amorphous Sn67In21Al12 oxide was studied in ML-r2SCAN (remark: a learned potential made the glass), where its ε(0) equals 14.4.
A Nb-for-Cu substitution in Ga$_2$CuAsS$_2$ (I$\bar{4}$m2) (in the growth that favours it most) was studied in ML-r2SCAN with HSE06 band edges (remark: further charges may be stable), where its E$_{form}$ (E$_F$ at midgap) equals 2.57 eV.